{"compound": "cubic Sr2Au6Si", "space_group": "Fm-3m, no. 225", "method": "ML-DFT (r2SCAN)", "elastic shear modulus [GPa]": 17}
{"compound": "tetragonal Cu2MoPd2", "space_group": "P4/nmm, no. 129", "method": "ML-DFT (r2SCAN)", "elastic shear modulus [GPa]": 67}
{"compound": "monoclinic Na3La8TlNi4O24", "space_group": "P2_1/c, no. 14", "method": "ML-r2SCAN+U", "elastic shear modulus [GPa]": 59}
{"compound": "orthorhombic MgNiSi", "space_group": "Pnma, no. 62", "method": "ML-DFT (r2SCAN)", "elastic shear modulus [GPa]": 57}
{"compound": "monoclinic AgHfO(PO4)", "space_group": "C2/c, no. 15", "method": "ML-DFT (r2SCAN)", "elastic shear modulus [GPa]": 36}
{"compound": "orthorhombic Ni5Te3", "space_group": "Pbam, no. 55", "method": "ML-DFT (PBEsol)", "elastic shear modulus [GPa]": 39}
{"compound": "Al6Hg3Ge4As12P2", "space_group": "P1", "method": "ML-r2SCAN+rVV10", "elastic shear modulus [GPa]": 38}
{"compound": "Au2AlCoO6", "space_group": "Fmm2", "method": "ML-r2SCAN+U", "elastic shear modulus [GPa]": 52}
{"compound": "triclinic Ac6F8Au2O11S2", "space_group": "P-1, no. 2", "method": "ML-r2SCAN+rVV10", "elastic shear modulus [GPa]": 30}
{"compound": "Ti3Nb4B2C6N3", "space_group": "C2/m", "method": "ML-r2SCAN+rVV10", "elastic shear modulus [GPa]": 216}
{"compound": "trigonal LaOSe", "space_group": "P3_1, no. 144", "method": "ML-DFT (r2SCAN)", "elastic shear modulus [GPa]": 35}
{"compound": "orthorhombic LaMgSi", "space_group": "Pnma, no. 62", "method": "ML-DFT (r2SCAN)", "elastic shear modulus [GPa]": 39}